Machine-learning estimates, not calculations

crystal	functional	remark	W<sub>sep</sub> [J m-2]
Fm-3m Cs2SnCl6(110) on I4/mmm Rb2HgO2(001)	estimated r2SCAN+rVV10	-	0.1
Li<sub>2</sub>PdO<sub>2</sub>(001) with a TiN(100) overlayer	estimated r2SCAN+rVV10	this method failed a lab check: work of separation	1.5
MgB<sub>4</sub>(100) with a WN(0001) overlayer	estimated r2SCAN+rVV10	this method failed a lab check: work of separation	3.9
Al(100) with a CoSn(0001) overlayer	estimated r2SCAN+rVV10	-	3.6